crystal	space group	system	method	remark	result
Hf3TiN2	Cmcm, #63	(111) facet	ML-r2SCAN	-	surface energy 2.28 J m-2
interface of In0.25Ga0.75As0.25Sb0.75 with Cd0.375Mg0.625S0.375Te0.625, strained to GaSb (001)	-	-	ML-HSE06 + SOC	this method failed a lab check	electron barrier from In0.25Ga0.75As0.25Sb0.75 into Cd0.375Mg0.625S0.375Te0.625 0.55 eV
Ca24Hf5BeO36	P-1, #2	(100) facet	ML-r2SCAN	-	E_vac − E_VBM 4.39 eV
RaIrZn4	Pmma, #51	-	ML-r2SCAN	-	bulk elastic modulus 51.2 GPa
PtSnO4	Pmn21, #31	(011) facet	ML-r2SCAN	-	surface energy 1.61 J m-2
Pt(001)/Ca-terminated CaZrO3(010) (orthorhombic perovskite structure) interface	-	-	ML-r2SCAN+rVV10	this method failed a lab check	ideal work of separation 1.50 J m-2
crystalline W3Al on a-ZrO2	-	-	ML-r2SCAN	a learned potential made the glass	rigid work of separation 3.10 J m-2
Pd(111)/Cu2O(111) (cuprite structure) interface	-	-	ML-r2SCAN+rVV10 with HSE06 band edges	-	Φ_Bn 1.14 eV
PdCu on c-BN(001)	-	-	ML-r2SCAN with HSE06 band edges	this method failed a lab check	Φ_Bn 3.59 eV
RuAl(110)/KCl(110) (rock salt structure) interface	-	-	ML-r2SCAN+rVV10 with HSE06 band edges	-	Φ_Bn 2.40 eV
1L-PtSe2 in contact with VSe2	-	-	ML-r2SCAN+rVV10	-	unrelaxed W_sep 0.30 J m-2
crystalline NbAlN2 on a-ZrO2	-	-	ML-r2SCAN	a learned potential made the glass; this method failed a lab check	effective work function of the metal on the dielectric 3.84 eV